Machine-learning estimates, not calculations

| Crystal | Space group | System | Functional | Result |
|---|---|---|---|---|
| Si3N4 | P63/m | Br migration by the interstitial mechanism, β-phase, charge +3 | ML-r2SCAN | activation energy for migration 0.54 eV |
| Sc2O3 | Ia-3 | migration of interstitial Fe, bixbyite, charge +3 | ML-estimated r2SCAN | hopping barrier for long-range diffusion 1.55 eV |
| CdTe | - | Si(Cd) diffusing via V(Cd) [0], zinc-blende | surrogate r2SCAN | kinetic barrier to long-range diffusion 2.1 eV |
| AlN | P63mc | P in interstitial configuration [+3], wurtzite | estimated r2SCAN | migration barrier 1.58 eV |
| HfO2 | - | C on interstitial sites in the 0 charge state, monoclinic | ML-estimated HSE06 | migration barrier 2.31 eV |
| HfZrO4 | Pc | I on interstitial sites in the -1 charge state, ordered ferroelectric | estimated HSE06 | diffusion barrier 1.05 eV |
| Al2O3 | - | substitutional Cu on the Al sublattice diffusing with a Al vacancy, q = -5, θ-phase | surrogate r2SCAN | migration barrier 2.12 eV |
| SiC | P63mc | interstitially diffusing Cu [0], 4H | estimated HSE06 | long-range migration barrier 1.24 eV |
| Y2O3 | Ia-3 | Hf migration by the interstitial mechanism, bixbyite, charge +4 | ML-predicted r2SCAN | migration barrier 1.98 eV |
| zircon, ZrSiO4 | - | S_O + V_O complex [+2] | ML-r2SCAN | diffusion barrier 2.45 eV |
| ZnSe | F-43m | +1 state of P atom at an interstitial site, zinc-blende | ML-predicted r2SCAN | rate-limiting migration barrier 0.67 eV |
| GaP | F-43m | -5 state of Na on Ga moving with a neighbouring V_Ga, zinc-blende | estimated HSE06 | kinetic barrier to long-range diffusion 2.15 eV |
| Ga2O3 | - | -2 state of interstitial C atoms, β-phase | ML-predicted r2SCAN | migration barrier 1.45 eV |
| Y3Al5O12 | Ia-3d | S on O moving with a neighbouring V_O with charge +2, garnet | surrogate r2SCAN | activation energy for migration 1.73 eV |
| MgO | Fm-3m | 0 state of N atom at an interstitial site, rock-salt | estimated r2SCAN | diffusion barrier 1.21 eV |
| TiN | - | substitutional Cu on the N sublattice diffusing with a N vacancy, rock-salt | ML-predicted r2SCAN | migration barrier 3.29 eV |
| litharge-type SnO | - | K in interstitial configuration [+1] | ML-estimated HSE06 | migration energy 0.53 eV |
| zinc-blende AlAs | - | interstitial He atoms in charge state +2 | ML-predicted r2SCAN | migration barrier 0.98 eV |
| C54 TiSi2 | - | Zn_Si–V_Si complex | ML-estimated r2SCAN | activation energy for migration 1.02 eV |
| ZrO2 | P42/nmc | migration of interstitial Ar, tetragonal, charge 0 | surrogate HSE06 | migration barrier 1.4 eV |
| tetragonal SrTiO3 | - | Ni_int, q = 0 | ML-estimated HSE06 | long-range migration barrier 1.29 eV |
| SiGe, ordered as zinc blende (the real alloy is random) | - | Ni_int with charge 0 | estimated r2SCAN | migration barrier 0.47 eV |
| rutile SnO2 | - | interstitial Cr in charge state +4 | ML-predicted HSE06 | migration energy 1.22 eV |
| ZnS | - | interstitially diffusing Pd in charge state +3, zinc-blende | estimated r2SCAN | diffusion barrier 0.8 eV |
| quartz-type GeO2 | - | interstitial Mn atoms with charge 0 | ML-HSE06 | migration enthalpy 0.36 eV |
| zinc-blende GaAs | - | +1 state of Y atom at an interstitial site | surrogate r2SCAN | migration energy 1.46 eV |
| Cu2O | Pn-3m | interstitial B diffusion, cuprite, charge -1 | ML-predicted r2SCAN | migration barrier 1.13 eV |
| Ag | - | diffusing He interstitials, fcc | ML-estimated r2SCAN | migration barrier 0.12 eV |
| CoSi2 | Fm-3m | Al on Si moving with a neighbouring V_Si, fluorite-type | estimated r2SCAN | migration barrier 1.94 eV |
| ZnTe | F-43m | S migration by the interstitial mechanism, zinc-blende, charge 0 | estimated r2SCAN | diffusion barrier 0.56 eV |
| zinc-blende GaSb | - | interstitial Ca in the +2 charge state | ML-estimated HSE06 | long-range migration barrier 1.3 eV |
| CaF2 | Fm-3m | interstitial S diffusion, fluorite-type, charge 0 | ML-r2SCAN | migration energy 0.62 eV |